{"compound": "AuAs(10-10) surface", "space_group": "P63/mmc", "method": "ML-RPBE", "surface energy per unit area [J/m2]": 0.2}